| crystal | method | remark | estimated optical band gap (Tauc) [eV] |
|---|---|---|---|
| amorphous Si56La44 oxynitride with 29% N | ML-r²SCAN with HSE06's shift | a learned potential made the glass; this method failed a lab check | 4.49 |
| a-Sb₂₅Ga₅₆Si₁₉ | ML-r²SCAN with HSE06's shift | a learned potential made the glass; this method failed a lab check | 0.69 |
| a-Ag₂₃Sb₄₈S₂₉ | ML-r²SCAN with HSE06's shift | a learned potential made the glass; this method failed a lab check | 0.41 |
| amorphous Si51As16Te19Se14 | ML-r²SCAN with HSE06's shift | a learned potential made the glass; this method failed a lab check | 1.29 |
| a-Al₀.₆₉Hf₀.₃₁O₁.₄₁₉N₀.₁₅₈ | ML-r²SCAN with HSE06's shift | a learned potential made the glass; this method failed a lab check | 4.95 |
| a-La₀.₅₅W₀.₄₅O₁.₅₈₂N₀.₃₉₅ | ML-r²SCAN with HSE06's shift | a learned potential made the glass; this method failed a lab check | 3.75 |
| amorphous Si62B32Al6 oxide | ML-r²SCAN with HSE06's shift | a learned potential made the glass; this method failed a lab check | 7.96 |
| a-Sr₀.₅₄Al₀.₃₉Bi₀.₀₇O₀.₅₂₈N₀.₄₆₈ | ML-r²SCAN with HSE06's shift | a learned potential made the glass; this method failed a lab check | 2.80 |
| amorphous Si53Co40B7 oxide | ML-r²SCAN with HSE06's shift | a learned potential made the glass; this method failed a lab check | 4.43 |
| a-Bi₂₉Sn₆S₆₅ | ML-r²SCAN with HSE06's shift | a learned potential made the glass; this method failed a lab check | 1.69 |
| amorphous 71.2SiO₂-19B₂O₃-3.7Al₂O₃-6.1CaO (mol%) | ML-r²SCAN with HSE06's shift | a learned potential made the glass; this method failed a lab check | 7.57 |
| amorphous Hf53Cu33Sc14 oxide | ML-r²SCAN with HSE06's shift | a learned potential made the glass; this method failed a lab check | 4.24 |
| a-As₃₈Ge₃₃Sb₉Te₂₀ | ML-r²SCAN with HSE06's shift | a learned potential made the glass; this method failed a lab check | 0.40 |
| amorphous 38.6Al₂O₃-36.8Nb₂O₅-24.6WO₃ (mol%) | ML-r²SCAN with HSE06's shift | a learned potential made the glass; this method failed a lab check | 4.23 |
| a-Ta₀.₉₇Ti₀.₀₃O₀.₅₇₃N₁.₂₇₅ | ML-r²SCAN with HSE06's shift | a learned potential made the glass; this method failed a lab check | 2.99 |
| amorphous P10Ge57Te33 | ML-r²SCAN with HSE06's shift | a learned potential made the glass; this method failed a lab check | 0.29 |
| amorphous B77W13Ba10 oxide | ML-r²SCAN with HSE06's shift | a learned potential made the glass; this method failed a lab check | 4.72 |
| amorphous Ti75C25 oxide | ML-r²SCAN with HSE06's shift | a learned potential made the glass; this method failed a lab check | 4.05 |
| amorphous Mo94Si6 oxide | ML-r²SCAN with HSE06's shift | a learned potential made the glass; this method failed a lab check | 3.91 |
| amorphous Sb29Se55Al16 | ML-r²SCAN with HSE06's shift | a learned potential made the glass; this method failed a lab check | 1.53 |
| amorphous 65.1ZrO₂-20.5Al₂O₃-7.2TiO₂-7.2TeO₂ (mol%) | ML-r²SCAN with HSE06's shift | a learned potential made the glass; this method failed a lab check | 4.47 |
| amorphous 81PbO-12HfO₂-7BaO (mol%) | ML-r²SCAN with HSE06's shift | a learned potential made the glass; this method failed a lab check | 2.66 |
| amorphous 83TiO₂-12.3La₂O₃-4.7Bi₂O₃ (mol%) | ML-r²SCAN with HSE06's shift | a learned potential made the glass; this method failed a lab check | 4.02 |
| amorphous 74.3ZrO₂-9.3Y₂O₃-16.4HfO₂ (mol%) | ML-r²SCAN with HSE06's shift | a learned potential made the glass; this method failed a lab check | 5.16 |
| amorphous Ge14P50Te15S21 | ML-r²SCAN with HSE06's shift | a learned potential made the glass; this method failed a lab check | 0.98 |
| amorphous Si53Fe25Ta22 oxide | ML-r²SCAN with HSE06's shift | a learned potential made the glass; this method failed a lab check | 4.78 |
| a-Al₄₁S₅₉ | ML-r²SCAN with HSE06's shift | a learned potential made the glass; this method failed a lab check | 3.46 |
| amorphous 53.3B₂O₃-36.1TiO₂-6.6Al₂O₃-4.1Bi₂O₃ (mol%) | ML-r²SCAN with HSE06's shift | a learned potential made the glass; this method failed a lab check | 4.43 |
| a-Si₀.₈₉Al₀.₁₁O₁.₀₃₄N₀.₆₀₇ | ML-r²SCAN with HSE06's shift | a learned potential made the glass; this method failed a lab check | 5.45 |
| amorphous Zr44Al35Ta21 oxide | ML-r²SCAN with HSE06's shift | a learned potential made the glass; this method failed a lab check | 5.02 |
| amorphous Mg53Lu26Zn21 oxide | ML-r²SCAN with HSE06's shift | a learned potential made the glass; this method failed a lab check | 3.82 |
| amorphous La67Nb16B12Si5 oxide | ML-r²SCAN with HSE06's shift | a learned potential made the glass; this method failed a lab check | 4.77 |